# Neural-network predictions for possibly hypothetical materials

With ML-DFT-r2SCAN, we obtain for LaHf on amorphous SiO2 (remark: a learned potential made the glass; this method failed a lab check) a gate electrode EWF of 3.12 eV.